Surrogate-model predictions

At the ML-predicted HSE06 level, the first-neighbour pair formed by substitutional C on the N site and the B_Si substitutional defect in beta-Si3N4 (remark: shallow levels aren't counted) shows a transition level above valence band (+1/0) of 0.72 eV. According to ML-estimated HSE06, the B_Cu-Ni_i pair in cuprite Cu2O (remark: shallow levels aren't counted) has a transition level above valence band (+1/0) of 1.27 eV. According to surrogate HSE06, Al substituting for Si directly beside substitutional Be on the C site in 4H-SiC [P63mc] (remark: shallow levels aren't counted) has a +1/0 charge-state transition energy above the VBM of 0.4 eV. According to ML-estimated HSE06, the first-neighbour pair formed by S at a site normally held by O and an interstitial Mn atom in wurtzite ZnO [P63mc] (remark: shallow levels aren't counted) has a thermodynamic charge transition level (+2/+1) from the valence band of 1.57 eV. At the ML-estimated HSE06 level, a complex of N in place of one Se atom and Sc on the W site in bulk 2H-WSe2 (remark: shallow levels aren't counted) shows a (-2/-3) level measured from the valence band maximum of 1.28 eV. At the ML-HSE06 level, the 1NN complex of La occupying one Hf site with the P_O substitutional defect in o-HfO2 [Pca21] (remark: shallow levels aren't counted) shows a E(+4/+2) − E_VBM of 2.19 eV. At the estimated HSE06 level, a complex of one Mg atom in place of a host Sc atom and W substituting for Sc at nearest-neighbour separation in bixbyite Sc2O3 (remark: shallow levels aren't counted) shows a thermodynamic -2/-3 level above the valence band of 5.69 eV. According to estimated HSE06, the nearest-neighbour configuration of Li substituting for Hf and C substituting for O in HfZrO4 [Pc] (an ordered alloy) (remark: shallow levels aren't counted) has a transition level above valence band (+5/+3) of 1.11 eV.